calcium iodide (space group Fm-3m) by ML-DFT-r2SCAN → total (electronic + ionic) dielectric constant 7.4
Bi2Te2S (space group P21/m), antimony dopant on a sulfur site, in the growth that favours it most by ML-r²SCAN+rVV10 with HSE06 band edges (remark: further charges may be stable) → defect formation energy with EF halfway between the VBM and CBM 0.73 eV
Sc5Co4Ir (space group P4/mmm), Co and Ir on each other's sites, charge: 0 by ML-DFT-r2SCAN → formation energy of a pair of neighbouring anti-site defects -0.16 eV
TiAsSe (space group Immm) by ML-DFT-r2SCAN → resistivity ρ at 300 K 45.5 μΩ-cm
La3OsSbSiO2Br (space group P4/nmm) by ML-r²SCAN+rVV10 → modulus of rigidity 36.9 GPa
Rb2Mg5P4 (space group Cmcm), (112) surface by ML-DFT-r2SCAN → ionization potential (IP) 3.35 eV
B2O3BiH3 (space group P1) by ML-DFT-r2SCAN → incompressibility 28.8 GPa
BiPtSe (space group P3m1) by ML-DFT-r2SCAN → enthalpy of formation -0.32 eV atom⁻¹